Estimates for ideal, clean interfaces

Task: estimate the estimated r2SCAN+rVV10 result for the YCuS2(100)/In4Se3(010) interface.
Answer: interface separation energy 0.49 J/m2

Task: estimate the estimated r2SCAN+rVV10 result for the TmTl(100)/CuCrO2(1-102) interface (remark: this method failed a lab check: work of separation).
Answer: interface separation energy 2.51 J/m2

Q: What does estimated r2SCAN+rVV10 give for the BaMoO3(100)/LiAlSi(110) interface (remark: this method failed a lab check: work of separation)?
A: The interface separation energy is 1.62 J/m2.

Q: What does estimated r2SCAN+rVV10 give for the Ti(0001)/AcOBr(001) interface (remark: this method failed a lab check: work of separation)?
A: The interface separation energy is 0.64 J/m2.

Task: estimate the estimated r2SCAN+rVV10 result for P3121 IrGe4(0001) on P21/m TaSe3(10-1).
Answer: interface separation energy 0.45 J/m2

Q: What does estimated r2SCAN+rVV10 give for the Cr(110)/YB6(110) interface?
A: The interface separation energy is 3.64 J/m2.

Q: What does estimated r2SCAN+rVV10 give for the Nb3Au(100)/rhombohedral Al2O3(11-23) interface (remark: this method failed a lab check: work of separation)?
A: The interface separation energy is 2.33 J/m2.

Task: estimate the estimated r2SCAN+rVV10 result for the TiSe(10-10)/BAs(100) interface (remark: this method failed a lab check: work of separation).
Answer: interface separation energy 1.34 J/m2

Q: What does estimated r2SCAN+rVV10 give for the Pt3Si(110)/Ge(100) interface (remark: this method failed a lab check: work of separation)?
A: The interface separation energy is 2.54 J/m2.

Q: What does estimated r2SCAN+rVV10 give for the Ru2B3(10-12)/Mo2GaC(10-10) interface?
A: The interface separation energy is 4.28 J/m2.

Task: estimate the estimated r2SCAN+rVV10 result for the Bi3Se4(0001)/MgBr2(0001) interface (remark: this method failed a lab check: work of separation).
Answer: interface separation energy 0.18 J/m2

Q: What does estimated r2SCAN+rVV10 give for I-42m Cu2CdSnS4(001) on F-43m GaP(100)?
A: The interface separation energy is 1.17 J/m2.

Q: What does estimated r2SCAN+rVV10 give for P63/mmc Ti3Al(0001) on P-6m2 LiPd(0001)?
A: The interface separation energy is 4.23 J/m2.

Task: estimate the estimated r2SCAN+rVV10 result for the NiAl(110)/Ca3WO6(10-1) interface (remark: this method failed a lab check: work of separation).
Answer: interface separation energy 1.44 J/m2

Task: estimate the estimated r2SCAN+rVV10 result for the CoSn2(101)/Sr3P2O8(01-15) interface (remark: this method failed a lab check: work of separation).
Answer: interface separation energy 0.58 J/m2

Q: What does estimated r2SCAN+rVV10 give for a Na(110)/TaN-terminated ε-TaN-type TaN(11−21) stack (remark: this method has passed no lab check, and failed one on pairs that react)?
A: The work of interfacial separation per unit area is 1.19 J/m2.